Learned estimates of DFT results for possibly hypothetical materials (not calculations).

Sr$_6$RhS$_2$Br$_3$ (space group C2/m) was studied in ML-HSE, where its estimated bandgap energy equals 0.0 eV. Ba$_3$MgIn$_8$P$_8$ (space group P6$_3$/mmc) was studied in an ML model of an optimally tuned hybrid with spin-orbit coupling, where its estimated bandgap energy equals 0.9 eV. Within ML-HSE, RbTe$_2$O$_6$ (space group Fd$\bar{3}$m) is found to have an estimated bandgap energy of 0.0 eV. Within ML-GW (G₀W₀@r2SCAN), Sr6Li3TbGe7O23 (space group P-1) (remark: 4f levels left out) is found to have an estimated bandgap energy of 6.5 eV. Ba2Cd5Sn4Te4S7 (space group Cc) was studied in ML-HSE06 with spin-orbit coupling, where its estimated bandgap energy equals 1.6 eV. Ga$_2$SiS$_5$ (space group P2$_1$/c) was studied in ML-HSE, where its estimated bandgap energy equals 3.3 eV. Na$_6$OsO$_6$ (space group R$\bar{3}$) was studied in ML-HSE, where its estimated bandgap energy equals 1.4 eV. Within ML-HSE, ZnAgSmP2 (space group P3m1) (remark: 4f levels left out) is found to have an estimated bandgap energy of 0.8 eV.